A fitted model's guesses for possibly hypothetical materials (not simulated directly):

* Ta2Hf5NbN8 [P-3m1]: ML-r2SCAN meta-GGA bulk modulus 299 GPa
* Al₃Ir/hafnium silicate interface: ML-r2SCAN meta-GGA (remark: a learned potential made the glass; this method failed a lab check) effective work function 4.0 eV
* SiGe₃P₄O₁₂N₈H₂₀ [P1]: ML-HSE06+D3 estimated band gap 5.9 eV
* C₈H₉BrN₂O [P2₁]: ML-r2SCAN meta-GGA (remark: without LO-TO splitting) highest zone-center phonon frequency 3266 cm-1
* face-centered cubic Mg, dilute Fe dopant: ML-r2SCAN meta-GGA heat of solution from its element 1.0 eV
* In15GaSn4 [P4/mmm]: ML-r2SCAN meta-GGA phonon-limited resistivity at 300 K 18 μΩ cm
* Co2Fe4TeS5 [P2/m]: ML-r2SCAN meta-GGA formation energy -0.4 eV/atom
* copper indium oxide (01-12) (R-3m) covered by ScAl₃N₄ (010) (Cm) [wurtzite (11-20)]: ML-r2SCAN+rVV10 with HSE06 band edges valence offset (film less substrate) -1.0 eV
* La-Mg-Zn compound La₃Mg₄Zn₄ [I-43m]: ML-r2SCAN meta-GGA bulk modulus 47 GPa
* Ba₅Al₂B₃ (barium aluminum boride) [R-3m]: ML-DFT (PBEsol) phonon-limited resistivity at 300 K 89 μΩ cm
* junction between potassium niobate and Ba₀.₅Sr₀.₅TiO₃, strained to SrTiO₃ (001): an ML model of a dielectric-dependent hybrid+SOC (remark: this method failed a lab check) hole barrier from the first layer into the second -0.3 eV
* amorphous B₄₄C₃₈H₁₈ (ρ = 2.249 g/cm³): ML-r2SCAN+rVV10 (remark: a learned potential made the glass) Young's modulus 265 GPa
* CsRb₃Ni₆S₈ (cesium rubidium nickel sulfide) [P-1]: ML-r2SCAN+rVV10 estimated band gap 0.6 eV
* Ti₄Tc₂MoO₁₄ (titanium technetium molybdenum oxide) [P2/c], Niᵢ center: an ML model of the study of a defect (r2SCAN+rVV10, against HSE06's band edges) (remark: further charges may be stable) defect's formation energy in mid-gap, under the growth that favours it 1.1 eV
* BaHfSeS₂ [Pnma]: ML-HSE06 hybrid DFT formation energy -2.0 eV/atom
* Sr6Te5O [C2/m], at 300 K: ML-r2SCAN+rVV10 isotopically pure lattice thermal conductivity 2.2 W/(m K)
* CuZn (110) coating on calcium molybdate (112): ML-r2SCAN+rVV10 (remark: this method failed a lab check) work of separation 0.6 J/m²
* C₁₀H₁₃NO₄ [P-1]: ML-r2SCAN+rVV10 mean electron effective mass 7 m_e
* Hf₃Lu/alumina interface, with 7 O/nm² at the interface: ML-r2SCAN meta-GGA (remark: a learned potential made the glass) unrelaxed work of separation 2.8 J/m²
* amorphous Al67W33 oxynitride with 13% N: ML-r2SCAN+rVV10 (remark: a learned potential made the glass) Young's modulus 109 GPa
* Sr₂YAgSbBr₅ [R-3m]: ML-HSE06 hybrid DFT estimated band gap 1.7 eV
* Zn₂Si₂SbAs₃ [C2], Al_Zn center: ML-HSE06 hybrid DFT (remark: further charges may be stable) transition level above valence band (+1/0) 1.4 eV
* TcSi₂O₄(1 0 1) [I4₁/a], from the bulk band edges: ML-r2SCAN+U ionization energy 5.7 eV
* KTlAl2P4S10 [P-1]: ML-r2SCAN meta-GGA bulk modulus 19 GPa
* SrNb₂O₆ (strontium niobium oxide) [Pbam], oxygen diffusion via vacancies, ion charge: -2, path: the easiest: ML-HSE06 on a learned potential's paths migration barrier 0.6 eV
* crystalline NbAlC2 on amorphous HfO2: ML-r2SCAN meta-GGA (remark: a learned potential made the glass) unrelaxed work of separation 2.7 J/m²
* junction between LaAl₀.₂₅Lu₀.₇₅O₃ and KNb₀.₅Sb₀.₅O₃, strained to KNbO₃ (001): an ML model of a dielectric-dependent hybrid+SOC (remark: this method failed a lab check) hole barrier from the first layer into the second 0.8 eV
* Sc2NiZn [Cmm2]: ML-r2SCAN, quasi-harmonic to first order mean linear thermal expansion at 300 K by r2SCAN 13 10⁻⁶/K
* La₂HTe₂F [P-6m2]: ML-r2SCAN meta-GGA estimated band gap 2.0 eV
* B₄As₃N [P-43m]: ML-HSE06 hybrid DFT formation energy -0.1 eV/atom
* BiSbTe₃ [R3m], Pb_Bi center: ML-HSE06 hybrid DFT (remark: further charges may be stable) transition level above valence band (0/-1) 0.0 eV
* ZrMnC2 [P63/mmc], (10-14) surface: ML-r2SCAN meta-GGA work function 3.7 eV